ML-DFT-r2SCAN gives the Ag2MgHfO4 (210) surface (space group #60) an ionization energy of 5.55 eV.